Approximate values from a learned model for real and hypothetical materials.

Calculations on sodium titanium telluride (NaTi$_4$Te$_8$) [R-3m, no. 166] with ML-r2SCAN+rVV10 yield a formation energy with spin-orbit coupling of -0.87 eV/atom. Calculations on TiCuSiAu5 [I-43m] with ML-DFT (r2SCAN) yield a formation energy with spin-orbit coupling of -0.16 eV/atom.